Mn-Zr-B-Y glass (29 at.% Zr, 7 at.% B and 4 at.% Y, balance Mn) was studied in ML-r2SCAN (remark: a learned potential made the glass), where its mass density equals 6.06 g/cm^3.
Within ML-r2SCAN, amorphous B-Co-P (22 at.% Co and 5 at.% P, balance B) (remark: a learned potential made the glass) is found to have a mass density of 5.68 g/cm^3.
Within ML-r2SCAN+rVV10, amorphous Co57Zr37Ni6 oxide (remark: a learned potential made the glass) is found to have a mass density of 5.60 g/cm^3.
amorphous La46Ir31Al13Co10 oxide was studied in ML-r2SCAN+rVV10 (remark: a learned potential made the glass), where its mass density equals 6.78 g/cm^3.
Within ML-r2SCAN+rVV10, amorphous Si-Al-K-O (cation ratio Si:Al:K = 55:28:17) (remark: a learned potential made the glass) is found to have a mass density of 2.29 g/cm^3.
amorphous W77Zr23 oxynitride with 77% N was studied in ML-r2SCAN+rVV10 (remark: a learned potential made the glass), where its mass density equals 8.47 g/cm^3.
amorphous As23P20Te35Si22 was studied in ML-r2SCAN+rVV10 (remark: a learned potential made the glass), where its mass density equals 4.30 g/cm^3.
Within ML-r2SCAN+rVV10, amorphous (Ge₀.₅₄Si₀.₃Zr₀.₁₆)O₂ (remark: a learned potential made the glass) is found to have a mass density of 3.45 g/cm^3.
amorphous B40Al35Ti16Si9 oxide was studied in ML-r2SCAN+rVV10 (remark: a learned potential made the glass), where its mass density equals 2.65 g/cm^3.
Within ML-r2SCAN+rVV10, amorphous Co87Ti13 oxide (remark: a learned potential made the glass) is found to have a mass density of 5.36 g/cm^3.
Within ML-r2SCAN+rVV10, amorphous Ge37Te39Se24 (remark: a learned potential made the glass) is found to have a mass density of 5.02 g/cm^3.
Within ML-r2SCAN+rVV10, amorphous Al₂₂.₉Y₁₅.₇B₃.₈O₄₅.₅N₁₂.₁ (remark: a learned potential made the glass) is found to have a mass density of 3.92 g/cm^3.
Within ML-r2SCAN, W-B-Ti glass (11 at.% B and 6 at.% Ti, balance W) (remark: a learned potential made the glass) is found to have a mass density of 16.65 g/cm^3.
amorphous Te-Ba-As (22 at.% Ba and 17 at.% As, balance Te) was studied in ML-r2SCAN+rVV10 (remark: a learned potential made the glass), where its mass density equals 5.40 g/cm^3.
amorphous Si3Se72Te25 was studied in ML-r2SCAN+rVV10 (remark: a learned potential made the glass), where its mass density equals 4.62 g/cm^3.
amorphous Ge-Te-Se (30 at.% Te and 19 at.% Se, balance Ge) was studied in ML-r2SCAN+rVV10 (remark: a learned potential made the glass), where its mass density equals 5.26 g/cm^3.